Machine-learning estimates, not calculations

{"formula": "I41/amd Mo2N(101) on P-3m1 Er2O2Se(0001)", "xc": "ML-predicted r²SCAN+rVV10", "remark": "this method failed a lab check: work of separation", "work of separation W_sep [J m-2]": 2.26}
{"formula": "film of zinc-blende BeTe (110) on orthorhombic SrSnO3 (001)", "xc": "ML-predicted r²SCAN+rVV10", "work of separation W_sep [J m-2]": 1.81}
{"formula": "film of hexagonal Nb2GaC (0001) on hexagonal Tb (10-10)", "xc": "ML-predicted r²SCAN+rVV10", "work of separation W_sep [J m-2]": 3.24}
{"formula": "film of tetragonal Hf3Ge2 (110) on tetragonal Ta2Ni (211)", "xc": "ML-predicted r²SCAN+rVV10", "work of separation W_sep [J m-2]": 4.53}